Estimated by a model fitted to DFT

We ran ML-DFT-HSE06 on substitutional Se complexed with interstitial Mn (Se_Si–Mn_i) in diamond cubic silicon (Fd-3m, cubic) (remark: shallow levels aren't counted) and found that its transition level above valence band (+2/+1) is 0.18 eV.
When a Li-for-Hf substitution complexed with a missing O atom (Li_Hf–v_O) in ferroelectric orthorhombic hafnia is calculated with estimated DFT-HSE06 (remark: shallow levels aren't counted), the transition level above valence band (-3/-5) is 5.81 eV.
We ran estimated DFT-HSE06 on a Ga-for-Al substitution complexed with a P-for-O substitution (Ga_Al–P_O) in corundum (aluminum oxide) (remark: shallow levels aren't counted) and found that its transition level above valence band (+1/0) is 2.68 eV.
We ran ML-DFT-HSE06 on a Be-for-Ga substitution complexed with interstitial H (Be_Ga–H_i) in zinc-blende gallium(III) arsenide (F-43m, cubic) (remark: shallow levels aren't counted) and found that its transition level above valence band (0/-2) is 1.34 eV.